In place of calculations or measurements, all entries below give a machine-learned model's estimate of what the named method would yield. Some random noise has been added.

In the case of P_In-Cᵢ in bixbyite diindium trioxide, the binding energy of the complex (neutral defects, isolated defects minus complex) from estimated HSE06 hybrid DFT is about 0.5 eV.
The entry for a nearest-neighbor $\mathrm{Ba_{Si}}$–$\mathrm{As_{Si}}$ pair in Si-I records the estimated HSE06 hybrid DFT binding energy (positive if they attract) (between neutral defects) as about 1.8 eV.
Here the binding energy (neutral pair from neutral constituents, > 0 is attractive) for a substitutional lanthanum atom next to a substitutional lanthanum atom (La_Si–La_Si) in diamond cubic Si is given by estimated HSE06 hybrid DFT as about 2.1 eV.
Evaluating the association energy (energy released on pairing) for neutral pair from neutral constituents for a H–Pt defect pair (H_Ge–Pt_Ge) in diamond-cubic Ge (Fd-3m) with estimated HSE06 hybrid DFT gives about 1.18 eV.
The pairing energy (neutral pair from neutral constituents, > 0 is attractive) for a Pd_i-Co_i pair in diamond-cubic Ge, according to estimated HSE06 hybrid DFT, is about 0.74 eV.
If estimated r2SCAN meta-GGA is used for a single sulfur interstitial at the Ge (111) face beneath a layer of Li (remark: an idealized interface), the resulting segregation energy (negative when the best interface site is more stable than a site inside the semiconductor) is -5.8 eV.
Applied to an interface holding 8.0 zirconium atoms per square nanometre between Cr (110) and HfO2 (101) (tetragonal zirconia type) (remark: not checked against measurements), estimated r2SCAN meta-GGA gives the work of separation as 1.6 J m-2.
The estimated HSE06 hybrid DFT number for the binding energy E_b for neutral pair from neutral constituents (isolated defects minus complex) of a vanadium substitutional on Cd next to a P substitutional on Te in zinc-blende cadmium(II) telluride (No. 216) is about 1.8 eV.
